# Values estimated by a neural network for known or invented materials (not first-principles results)

At the ML-r²SCAN+rVV10 level, RbHfF₅ in P2₁/c, monoclinic shows a predicted band gap Eg of 7.53 eV.

According to ML-DFT-r2SCAN, Ca₂Co₃NiP₄ in P4̄m2, tetragonal has a predicted band gap Eg of 0.00 eV.

At the ML-r²SCAN+U level, CdCrSO₅ in P4/mmm, tetragonal shows a predicted band gap Eg of 1.25 eV.

According to ML-r²SCAN+rVV10, Tl₅SbSe₄Cl₂ in Amm2, orthorhombic has a predicted band gap Eg of 1.27 eV.